{"compound": "ZrCu3Te4S12", "space_group": "P1, #1", "method": "ML-r2SCAN+rVV10", "free-carrier plasma frequency [eV]": 1.0}